# Predictions of a model fitted to DFT for real and hypothetical materials

| formula | functional | remark | work of interfacial separation per unit area [J/m²] |
|---|---|---|---|
| film of RuAl (110) on Ta2O5 (111) | ML-r2SCAN+rVV10 | this method failed a lab check | 1.34 |
| film of Pd (111) on RuB2 (110) | ML-r2SCAN+rVV10 | this method failed a lab check | 4.13 |